Machine-learning estimates, not calculations

| formula | system | method | migration barrier [eV] |
|---|---|---|---|
| 3C-SiC | silicon-vacancy-assisted migration of silicon-site iodine, q=+1 | estimated DFT-r2SCAN | 5.26 |